Estimates for ideal, clean interfaces

Within estimated r²SCAN+rVV10, a film of rhombohedral MgCN2(11-20) on rhombohedral Ga2O3(01-12) is found to have a work per unit area to separate the interface into two free surfaces of 1.14 J m⁻². a film of AlB2-type YbSi2(11-20) on rutile-type IrO2(101) was studied in estimated r²SCAN+rVV10, where its work per unit area to separate the interface into two free surfaces equals 3.24 J m⁻². Within estimated r²SCAN+rVV10, Cmcm Ta3N5(001) on P-3m1 La2O2S(0001) is found to have a work per unit area to separate the interface into two free surfaces of 1.91 J m⁻². a film of face-centered cubic Rh(111) on trigonal Sb2Te(0001) was studied in estimated r²SCAN+rVV10, where its work per unit area to separate the interface into two free surfaces equals 2 J m⁻².